compound  space group  system  functional  result
Rb3TeF  Pm-3m  -  ML-r2SCAN with spin–orbit coupling  linear spin-splitting coefficient for holes 0.0000 eV Å
TbMgTe4  F-43m  -  ML-r²SCAN  visible transmittance T_vis at a film thickness of 10 nm 66.0 %
Be3Al4CdAg4S12  Cm  at T = 300 K  ML-r2SCAN+rVV10  lattice thermal conductivity κ_L for 100 nm grains 1.07 W/m·K
BaRu2Al3  Cmcm  -  ML-r²SCAN  imaginary part of the dielectric function at 633 nm 11.6